Approximate values from a learned model for real and hypothetical materials.

| Formula | Space group | Theory | Permittivity at 633 nm (ε1) |
|---|---|---|---|
| Li2SrMg2Si2 | R-3m, No. 166 | ML-r2SCAN | 17 |
| Hf8AlZn6Ni9Au3 | P3m1, No. 156 | ML-r2SCAN | 5 |
| Y8SrSb3Te4 | R-3m | ML-r2SCAN+rVV10 | 4 |
| Zr4Bi2YP | P-3m1 | ML-r2SCAN | 4 |
| La2PtPd | R-3m, No. 166 | ML-r2SCAN | -5 |
| Nb10Si6Mo | P-31m, No. 162 | ML-r2SCAN | 0 |
| ZrScSb4Pd16 | Pmm2, No. 25 | ML-r2SCAN | 0 |
| Te2TiRh5Si2 | P4/mbm | ML-r2SCAN | 6 |
| Y2Pd6Zn | P-3m1, No. 164 | ML-r2SCAN | 2 |
| Ba2Sr4Zn3Ni6Te12Pt3 | Pm, No. 6 | ML-r2SCAN+rVV10 | 5 |
| CaMg2SnGa | I4mm | ML-r2SCAN | -1 |
| Te2Pt3AgSb4 | P-4m2, No. 115 | ML-r2SCAN+rVV10 | 4 |